Output of a DFT surrogate:

ZnNi6Ag7Pt (space group Pm, #6) was studied in ML-r²SCAN, where its universal anisotropy index equals 0.91. Within ML-r²SCAN, P2(SI4)3 (space group C2/c, #15) is found to have a universal anisotropy index of 0.75. Within ML-r²SCAN, Ti9Ag4BiN9F16 (space group P4mm) is found to have a universal anisotropy index of 3.7. MgCl6 (space group P-1, #2) was studied in ML-r²SCAN, where its universal anisotropy index equals 2.56. Y3Zn3Ge2 (space group P6_3mc, #186) was studied in ML-r²SCAN, where its universal anisotropy index equals 0.231. Within ML-r²SCAN, LiInAl4S8 (space group F-43m) is found to have a universal anisotropy index of 1.32. Within ML-r²SCAN, Sr2MgGa2 (space group C2/c, #15) is found to have a universal anisotropy index of 1.06. Within ML-r²SCAN, Zr2ScAl15VW3 (space group P6/mmm) is found to have a universal anisotropy index of 0.096. Within ML-r²SCAN, YBi2WO8 (space group Cmmm, #65) is found to have a universal anisotropy index of 3.4. ThAl6Si2Pt16Au2 (space group C2, #5) was studied in ML-r²SCAN, where its universal anisotropy index equals 0.33. PrMn4B4 (space group P4_2/n, #86) was studied in ML-r²SCAN, where its universal anisotropy index equals 0.218. Li2TaN3 (space group P1, #1) was studied in ML-r²SCAN, where its universal anisotropy index equals 1.61. SSe (space group P2_12_12_1, #19) was studied in ML-r2SCAN+rVV10, where its universal anisotropy index equals 2.55. Within ML-r²SCAN, Cu3GaO4 (space group I-42m, #121) is found to have a universal anisotropy index of 1.85. Sr3YO6 (space group R-3) was studied in ML-r²SCAN, where its universal anisotropy index equals 0.33. Within ML-r²SCAN, SrAgCoO6 (space group C2, #5) is found to have a universal anisotropy index of 1.34.